Estimates from a network trained on simulations for materials that may not exist (not simulated directly):

At the ML-r2SCAN level, Ti4Nb2Mo (P-1) shows a real part of the dielectric constant at a wavelength of 633 nm of -4.9.